Zr2Cr2SnSb in P-31m, vacancy-mediated Cr self-diffusion, path: the easiest | ML-r²SCAN on a learned potential's paths | Em 1.25 eV
FeNi3 in Pmmm, vacancy-mediated Ni self-diffusion, path: the easiest | ML-r²SCAN on a learned potential's paths | Em 1.23 eV
Li2Zn3O4 in P-4m2, vacancy-mediated Li self-diffusion, ion charge: 2, path: the easiest | ML-r²SCAN on a learned potential's paths | Em 0.90 eV
BaGaO3 in P21/c, vacancy-mediated Ba self-diffusion, ion charge: 2, path: the easiest | ML-r²SCAN on a learned potential's paths | Em 1.32 eV
Cd2C3 in C2/m, Cd migration by the vacancy mechanism, charge: 2, path: the easiest | ML-HSE06 on a learned potential's paths | Em 0.58 eV
alpha-HgCrO4, vacancy-mediated Hg self-diffusion, ion charge: 2, path: the easiest | ML-r²SCAN on a learned potential's paths | Em 0.97 eV
Na2RbI3 in P-3m1, Rb migration by the interstitial mechanism, charge: 1, path: the easiest | ML-r²SCAN+rVV10 on a learned potential's paths | Em 0.17 eV
cubic InN, In interstitial migration, ion charge: 3, path: the easiest | ML-r²SCAN on a learned potential's paths | Em 1.05 eV
Mg3MnS4 in P2/c, vacancy-mediated Mg self-diffusion, ion charge: 1, path: the easiest | ML-r²SCAN on a learned potential's paths | Em 1.14 eV
ordered CdSnAs1.5P0.5 in C2, vacancy-mediated As self-diffusion, ion charge: 3, path: the easiest | ML-r²SCAN+rVV10 on a learned potential's paths | Em 1.01 eV
TiMo3C3 in Pm-3m, C migration by the interstitial mechanism, path: the easiest | ML-r²SCAN on a learned potential's paths | Em 0.99 eV
NaSb5O8 in P-1, Sb migration by the interstitial mechanism, charge: 3, path: the easiest | ML-HSE06 on a learned potential's paths | Em 0.49 eV
In2AsP in I-42d, As migration by the vacancy mechanism, charge: 3, path: the easiest | ML-HSE06 on a learned potential's paths | Em 1.62 eV
YPd4B4 in P42/nmc, B interstitial migration, path: the easiest | ML-r²SCAN on a learned potential's paths | Em 0.57 eV
NaHSeO4 in P21/c, vacancy-mediated Se self-diffusion, ion charge: 2, path: the easiest | ML-HSE06 on a learned potential's paths | Em 1.22 eV
CaSi2O4 in Cmcm, vacancy-mediated Ca self-diffusion, ion charge: 2, path: the easiest | ML-r²SCAN+U on a learned potential's paths | Em 1.69 eV
Mg3MnTe4 in P-3m1, vacancy-mediated Mg self-diffusion, ion charge: 3, path: the easiest | ML-HSE06 on a learned potential's paths | Em 0.77 eV
MgSe in F-43m, Mg interstitial migration, ion charge: 2, path: the easiest | ML-HSE06 on a learned potential's paths | Em 0.90 eV
Ba2MgTe3 in Pnma, Mg migration by the vacancy mechanism, charge: 2, path: the easiest | ML-r²SCAN on a learned potential's paths | Em 1.45 eV
ordered Cd0.75Hg0.25Te in P-43m, Te interstitial migration, path: the easiest | ML-r²SCAN+rVV10 on a learned potential's paths | Em 0.22 eV
Sr6PdAu in R-3, Au migration by the interstitial mechanism, path: the easiest | ML-r²SCAN on a learned potential's paths | Em 0.60 eV
Li3CuS8 in P21/c, vacancy-mediated Li self-diffusion, ion charge: 3, path: the easiest | ML-HSE06 on a learned potential's paths | Em 0.58 eV
Mo5Ag3 in I4/mcm, Mo migration by the vacancy mechanism, path: the easiest | ML-r²SCAN on a learned potential's paths | Em 1.35 eV
Zr4Zn2FeIr in I41md, Zr migration by the vacancy mechanism, path: the easiest | ML-r²SCAN on a learned potential's paths | Em 0.86 eV
MnInAlS4 in I-4, Mn interstitial migration, ion charge: 3, path: the easiest | ML-HSE06 on a learned potential's paths | Em 1.21 eV
Bi3TeSe2 in P-3m1, Te interstitial migration, ion charge: 2, path: the easiest | ML-r²SCAN+rVV10 on a learned potential's paths | Em 0.47 eV
Sc3InAu in Pm-3m, Au interstitial migration, path: the easiest | ML-r²SCAN on a learned potential's paths | Em 0.81 eV
Y4C2BiS in P-6m2, vacancy-mediated S self-diffusion, path: the easiest | ML-r²SCAN on a learned potential's paths | Em 2.86 eV
SrHgO2 in Cmcm, Sr migration by the vacancy mechanism, charge: 2, path: the easiest | ML-HSE06 on a learned potential's paths | Em 1.20 eV
AgAlSe2 in I-42d, vacancy-mediated Ag self-diffusion, ion charge: 1, path: the easiest | ML-HSE06 on a learned potential's paths | Em 0.42 eV
GaTh2Sb2 in I4/mmm, Sb interstitial migration, path: the easiest | ML-r²SCAN on a learned potential's paths | Em 0.59 eV
PtZr3O8 in P-1, vacancy-mediated O self-diffusion, ion charge: -2, path: the easiest | ML-HSE06 on a learned potential's paths | Em 1.12 eV